Estimated by a model fitted to DFT

indium gallium zinc oxide in P2/m, arsenic-nitrogen pair (As(In)–N(O)), atomically ordered alloy; ML-estimated HSE06; binding energy (positive if they attract) (As_In(+2) + N_O(0) → As_In–N_O(+2)) 0.22 eV
zinc-blende gallium(III) arsenide, copper-manganese pair (Cu(Ga)–Mn(Ga)); estimated HSE06; binding energy (positive if they attract) (Cu_Ga(-1) + Mn_Ga(-1) → Cu_Ga–Mn_Ga(-2)) 0.03 eV
Si2N2O in Cmc21, Cu migration by the interstitial mechanism, orthorhombic, charge +2; ML-estimated r2SCAN; migration barrier 0.46 eV
anatase titania, silver-tin pair (Ag(Ti)–Sn(Ti)); ML-predicted HSE06; binding energy (positive if they attract) (Ag_Ti(+1) + Sn_Ti(0) → Ag_Ti–Sn_Ti(+1)) 0.1 eV
4H-carborundum, substitutional fluorine impurity at the carbon site next to interstitial vanadium; ML-estimated HSE06; binding energy (positive if they attract) (Fermi level at mid-gap) 1.16 eV
ZnTe in F-43m, Al on Zn's site next to a vacancy of Te; surrogate HSE06 (remark: shallow levels aren't counted); transition level above valence band (+3/+1) 0.63 eV
θ-aluminium oxide, strontium-hydrogen pair (Sr(Al)–Hᵢ); surrogate HSE06 (remark: shallow levels aren't counted); transition level below conduction band (+2/+1) 6.29 eV
TiN in Fm-3m, Mo migration by the vacancy mechanism, rock-salt, on N's site, paired with a vacancy of N; ML-predicted r2SCAN; migration barrier 3.7 eV